Predictions of a model fitted to DFT

At the ML-r²SCAN level, the interface between Ti3Hf and amorphous ZrO2 (remark: a learned potential made the glass) shows an unrelaxed work of separation of 4.66 J m-2.
According to ML-r²SCAN, the interface between TaSi and amorphous SiO2 (remark: a learned potential made the glass) has an unrelaxed work of separation of 0.70 J m-2.
According to ML-r²SCAN, the interface between Be3Sn and amorphous HfO2 (remark: a learned potential made the glass) has an unrelaxed work of separation of 2.52 J m-2.
At the ML-r²SCAN level, the interface between Zn3Nb and amorphous SiO2 (remark: a learned potential made the glass) shows an unrelaxed work of separation of 0.27 J m-2.
According to ML-r²SCAN, the interface between Ga3Au and amorphous SiO2 (remark: a learned potential made the glass) has an unrelaxed work of separation of 0.16 J m-2.
At the ML-r²SCAN level, the interface between crystalline W3Ag and amorphous Al2O3 (remark: a learned potential made the glass) shows an unrelaxed work of separation of 2.17 J m-2.
According to ML-r²SCAN, the interface between AlHf and amorphous ZrO2 (remark: a learned potential made the glass) has an unrelaxed work of separation of 3.16 J m-2.
At the ML-r²SCAN level, the interface between largely disordered Ca3Ti and amorphous HfO2, with 7 O/nm² at the interface (remark: a learned potential made the glass) shows an unrelaxed work of separation of 3.21 J m-2.
At the ML-r²SCAN level, the interface between largely disordered Hf3Pd and amorphous Al2O3, with 4.5 O/nm² at the interface (remark: a learned potential made the glass) shows an unrelaxed work of separation of 3.41 J m-2.
According to ML-r²SCAN, Hf3Gd on amorphous ZrO2 (remark: a learned potential made the glass) has an unrelaxed work of separation of 4.19 J m-2.
At the ML-r²SCAN level, crystalline NbTaN2 on amorphous HfO2 (remark: a learned potential made the glass) shows an unrelaxed work of separation of 1.46 J m-2.
According to ML-r²SCAN, RuTa on amorphous SiO2 (remark: a learned potential made the glass) has an unrelaxed work of separation of 1.72 J m-2.
At the ML-r²SCAN level, the interface between FeGe and amorphous Al2O3 (remark: a learned potential made the glass) shows an unrelaxed work of separation of 0.56 J m-2.
According to ML-r²SCAN, the interface between Mo3Ba and amorphous HfO2 (remark: a learned potential made the glass) has an unrelaxed work of separation of 2.20 J m-2.
At the ML-r²SCAN level, the interface between NbSi and amorphous HfSiO4, with 2 O/nm² at the interface (remark: a learned potential made the glass) shows an unrelaxed work of separation of 1.46 J m-2.
According to ML-r²SCAN, the interface between largely disordered Ti3Tl and amorphous HfO2 (remark: a learned potential made the glass) has an unrelaxed work of separation of 3.32 J m-2.
At the ML-r²SCAN level, the interface between Rh and amorphous ZrO2, with 2 O/nm² at the interface (remark: a learned potential made the glass) shows an unrelaxed work of separation of 2.00 J m-2.
According to ML-r²SCAN, the interface between V3Ba and amorphous Al2O3 (remark: a learned potential made the glass) has an unrelaxed work of separation of 2.00 J m-2.
At the ML-r²SCAN level, the interface between RhSc and amorphous Al2O3 (remark: a learned potential made the glass) shows an unrelaxed work of separation of 3.07 J m-2.
At the ML-r²SCAN level, the interface between InPt and amorphous Al2O3 (remark: a learned potential made the glass) shows an unrelaxed work of separation of 0.82 J m-2.
According to ML-r²SCAN, Zr3Fe on amorphous ZrO2 (remark: a learned potential made the glass) has an unrelaxed work of separation of 3.86 J m-2.
According to ML-r²SCAN, the interface between Ca3Ta and amorphous HfO2 (remark: a learned potential made the glass) has an unrelaxed work of separation of 2.95 J m-2.
According to ML-r²SCAN, the interface between Co3Ru and amorphous HfO2 (remark: a learned potential made the glass) has an unrelaxed work of separation of 2.06 J m-2.
According to ML-r²SCAN, the interface between Ta3Sb and amorphous ZrO2 (remark: a learned potential made the glass) has an unrelaxed work of separation of 1.11 J m-2.